Co2TeF8 (space group C2/m, monoclinic) was studied in ML-DFT (r2SCAN), where its electron effective mass m* equals 4 m0.

Na2BaCu2Mo3O12 (space group I41/acd, tetragonal) was studied in ML-DFT (r2SCAN), where its electron effective mass m* equals 5 m0.

Na2ZnSe2 (space group P3121, trigonal) was studied in ML-r2SCAN+rVV10, where its electron effective mass m* equals 0.21 m0.

KAsSe2 (space group Pbca, orthorhombic) was studied in ML-r2SCAN+rVV10, where its electron effective mass m* equals 0.8 m0.

AuPF6 (space group Fm-3m) was studied in ML-DFT (r2SCAN), where its electron effective mass m* equals 0.6 m0.

Within ML-DFT (r2SCAN), Be2SiCN4 (space group I-42m) is found to have an electron effective mass m* of 0.5 m0.

Na2SrCeO4 (space group P2/m, monoclinic) was studied in ML-DFT (r2SCAN), where its electron effective mass m* equals 36 m0.

MgGaCrO4 (space group Cc, monoclinic) was studied in ML-DFT (r2SCAN), where its electron effective mass m* equals 1.3 m0.

Rb2CaPuO4 (space group P2/m, monoclinic) was studied in ML-DFT (r2SCAN), where its electron effective mass m* equals 8 m0.

RbKSr2Bi2 (space group P4mm, tetragonal) was studied in ML-r2SCAN+rVV10, where its electron effective mass m* equals 0.18 m0.

ludwigite Ni2MnO2(BO3) was studied in ML-r2SCAN+U, where its electron effective mass m* equals 3 m0.

Within ML-DFT (r2SCAN), Ca3B2As4 (space group C2/c, monoclinic) is found to have an electron effective mass m* of 0.8 m0.

Within ML-DFT (r2SCAN), Cs3KRb2WC2N6 (space group P-1, triclinic) is found to have an electron effective mass m* of 1.3 m0.

Within ML-r2SCAN+rVV10, Cs3Rb3Sr4Nb2O12 (space group C2/m, monoclinic) is found to have an electron effective mass m* of 0.9 m0.

Within ML-r2SCAN+rVV10, C4H2Cl2N2 (space group P21/c, monoclinic) is found to have an electron effective mass m* of 4 m0.

Within ML-r2SCAN+rVV10, Au2ZrOSe4 (space group P1, triclinic) is found to have an electron effective mass m* of 0.6 m0.

Within ML-DFT (r2SCAN), Y2GaN3 (space group Ama2, orthorhombic) is found to have an electron effective mass m* of 0.5 m0.

Within ML-DFT (r2SCAN), GaSbTe (space group R-3m, rhombohedral) is found to have an electron effective mass m* of 0.23 m0.

MnCrLuS3 (space group P212121, orthorhombic) was studied in ML-DFT (r2SCAN), where its electron effective mass m* equals 1.9 m0.

Within ML-DFT (r2SCAN), BeTiN2 (space group I-42d) is found to have an electron effective mass m* of 0.7 m0.

Within ML-r2SCAN+rVV10, Ga6H2O2Cl4·3H2O (space group P-1, triclinic) is found to have an electron effective mass m* of 1.3 m0.

Tl3PbI5 (space group P212121, orthorhombic) was studied in ML-r2SCAN+rVV10, where its electron effective mass m* equals 0.8 m0.

Ba4SnSb4 (space group P-43n, cubic) was studied in ML-r2SCAN+rVV10, where its electron effective mass m* equals 1.2 m0.

Within ML-DFT (r2SCAN), Cs2Ga4FeC4O9 (space group Fddd, orthorhombic) is found to have an electron effective mass m* of 2.5 m0.

C16H10BrPO3 (space group P-1, triclinic) was studied in ML-r2SCAN+rVV10, where its electron effective mass m* equals 7 m0.

Sr3Lu4O9 (space group R-3, rhombohedral) was studied in ML-r2SCAN+rVV10, where its electron effective mass m* equals 0.5 m0.

Within ML-DFT (r2SCAN), Ag2GaBO4 (space group Cmc21, orthorhombic) is found to have an electron effective mass m* of 0.4 m0.

Li5CoH8 (space group Cmmm) was studied in ML-DFT (r2SCAN), where its electron effective mass m* equals 0.8 m0.

EuAl2Se2S2 (space group Cccm, orthorhombic) was studied in ML-r2SCAN+rVV10, where its electron effective mass m* equals 0.7 m0.

C26H20N2O2Se4 (space group P-1, triclinic) was studied in ML-r2SCAN+rVV10, where its electron effective mass m* equals 4 m0.

Within ML-r2SCAN+rVV10, K2TiOSe2 (space group C2/m, monoclinic) is found to have an electron effective mass m* of 5 m0.

Within ML-r2SCAN+rVV10, Tl2(SH)Cl (space group P21/m, monoclinic) is found to have an electron effective mass m* of 0.4 m0.